Machine-learning estimates, not calculations

{"compound": "Ni3Si (110)/InGaAs2 (100) [zincblende (110)]", "method": "ML-r²SCAN+rVV10", "remark": "this method failed a lab check: work of separation", "W_sep [J/m^2]": 3}
{"compound": "Im-3m V(100) on P63/mmc Hf(10-11)", "method": "ML-r²SCAN+rVV10", "W_sep [J/m^2]": 4.1}
{"compound": "P-31m SrSb2O6(11-20) on P-3m1 SrZn2P2(0001)", "method": "ML-r²SCAN+rVV10", "W_sep [J/m^2]": 0.9}
{"compound": "Zr3AlN (001)/CoGa3 (100)", "method": "ML-r²SCAN+rVV10", "W_sep [J/m^2]": 2.9}
{"compound": "TaB (010)/NiSi (011)", "method": "ML-r²SCAN+rVV10", "W_sep [J/m^2]": 4.6}
{"compound": "PbF2 (111)/RbLaO2 (0001)", "method": "ML-r²SCAN+rVV10", "W_sep [J/m^2]": 0.2}
{"compound": "Pt (111)/Zr (10-11)", "method": "ML-r²SCAN+rVV10", "W_sep [J/m^2]": 5.7}
{"compound": "TaO2 (101)/LaGa2 (10-12)", "method": "ML-r²SCAN+rVV10", "W_sep [J/m^2]": 1.5}
{"compound": "Im-3m Cr(111) on P63/mmc Ru(10-10)", "method": "ML-r²SCAN+rVV10", "W_sep [J/m^2]": 4.7}
{"compound": "ZrSi (111)/Ta3AlC2 (0001)", "method": "ML-r²SCAN+rVV10", "W_sep [J/m^2]": 4.2}
{"compound": "MgAs4 (100)/TlCl (100)", "method": "ML-r²SCAN+rVV10", "W_sep [J/m^2]": 0.3}
{"compound": "Ta2C (0001)/LaSeF (0001)", "method": "ML-r²SCAN+rVV10", "remark": "this method failed a lab check: work of separation", "W_sep [J/m^2]": 1.2}
{"compound": "C2/m NbSb2(20-1) on Pm-3m TbMg(100)", "method": "ML-r²SCAN+rVV10", "W_sep [J/m^2]": 2.6}
{"compound": "Pm-3m SrTiO3(110) on Fd-3m Ge(100)", "method": "ML-r²SCAN+rVV10", "W_sep [J/m^2]": 1}
{"compound": "Al (110)/TlInS2 (10-12)", "method": "ML-r²SCAN+rVV10", "remark": "this method failed a lab check: work of separation", "W_sep [J/m^2]": 1}
{"compound": "BaO (100)/RbBr (110)", "method": "ML-r²SCAN+rVV10", "W_sep [J/m^2]": 0.3}